Surrogate-model predictions (not calculations).

formula & symmetry & method & result \\
\hline
monoclinic SnBiO$_4$ & Cm, monoclinic & ML-r2SCAN & static ε$_r$ 22 \\
tetragonal Ba$_3$SrIn$_4$Ge$_4$As$_{12}$ & P4$_2$/m, tetragonal & ML-r2SCAN & heat of formation -0.6 eV per atom \\
YVCu2O2S2 & P4mm & ML-r2SCAN & static ε$_r$ 26 \\
tetragonal BaSrTiTe$_4$ & P4/nmm, tetragonal & ML-HSE06 & estimated band-gap energy 0.4 eV \\